In(101) on GeO2(110) (rutile structure) was studied in ML-r2SCAN+rVV10 with HSE06 band edges, where its electron barrier equals 0.42 eV.
YLF (112) with a silver (111) overlayer was studied in ML-r2SCAN+rVV10 with HSE06 band edges, where its electron barrier equals 4.11 eV.
Within ML-r2SCAN+rVV10 with HSE06 band edges, Pt(001) on WO3(001) (monoclinic tungsten trioxide structure) is found to have an electron barrier of 0.34 eV.
Within ML-r2SCAN+rVV10 with HSE06 band edges, Sn-terminated strontium stannate (010) with a lead (001) overlayer is found to have an electron barrier of 0.69 eV.
Ir(111) on LiCl(110) (rock salt structure) was studied in ML-r2SCAN+rVV10 with HSE06 band edges, where its electron barrier equals 4.38 eV.
BaO-terminated barium stannate (001) with an indium (101) overlayer was studied in ML-r2SCAN+rVV10 with HSE06 band edges, where its electron barrier equals -0.46 eV.
Within ML-r2SCAN+rVV10 with HSE06 band edges, sodium tantalate (010) with a molybdenum (110) overlayer is found to have an electron barrier of 0.13 eV.
lanthanum indate (001) with a nickel (111) overlayer was studied in ML-r2SCAN+rVV10 with HSE06 band edges, where its electron barrier equals 1.58 eV.
calcium titanate (001) with a rhenium (0001) overlayer was studied in ML-r2SCAN+rVV10 with HSE06 band edges, where its electron barrier equals 0.17 eV.
tungsten trioxide (010) with a lanthanum (111) overlayer was studied in ML-r2SCAN+rVV10 with HSE06 band edges, where its electron barrier equals -0.02 eV.
Within ML-r2SCAN+rVV10 with HSE06 band edges, magnesium titanate (0001) with an iridium (001) overlayer is found to have an electron barrier of 2.65 eV.
Within ML-r2SCAN+rVV10 with HSE06 band edges, Pd(111) on LiF(110) (rock salt structure) is found to have an electron barrier of 6.49 eV.
Within ML-r2SCAN+rVV10 with HSE06 band edges, NiAl(110) on MgSiN2(100) (β-NaFeO2 structure) is found to have an electron barrier of 3.16 eV.
Within ML-r2SCAN+rVV10 with HSE06 band edges, cuprous oxide (111) with a strontium (111) overlayer is found to have an electron barrier of 0.57 eV.
Within ML-r2SCAN+rVV10 with HSE06 band edges, Zn(0001) on ZnF2(100) (rutile structure) is found to have an electron barrier of 0.43 eV.
Within ML-r2SCAN+rVV10 with HSE06 band edges, aluminum nitride (101̄0) with a palladium (001) overlayer is found to have an electron barrier of 3.61 eV.
Within ML-r2SCAN+rVV10 with HSE06 band edges, yttrium fluoride (111) with a Cu₃Au (111) overlayer is found to have an electron barrier of 4.40 eV.
ceria (111) with a titanium aluminide (101) overlayer was studied in ML-r2SCAN+rVV10 with HSE06 band edges, where its electron barrier equals 0.63 eV.
Within ML-r2SCAN+rVV10 with HSE06 band edges, rutile-type titanium dioxide (101) with a lead (111) overlayer is found to have an electron barrier of 0.39 eV.
Within ML-r2SCAN+rVV10 with HSE06 band edges, yttrium orthoaluminate (100) with a lead (111) overlayer is found to have an electron barrier of 3.14 eV.
Within ML-r2SCAN+rVV10 with HSE06 band edges, magnesium silicon nitride (010) with a vanadium (110) overlayer is found to have an electron barrier of 2.39 eV.
Within ML-r2SCAN+rVV10 with HSE06 band edges, zinc fluoride (110) with a lead (111) overlayer is found to have an electron barrier of 0.63 eV.
Within ML-r2SCAN+rVV10 with HSE06 band edges, potassium bromide (110) with a niobium (110) overlayer is found to have an electron barrier of 1.28 eV.
sodium fluoride (001) with a copper (111) overlayer was studied in ML-r2SCAN+rVV10 with HSE06 band edges, where its electron barrier equals 4.31 eV.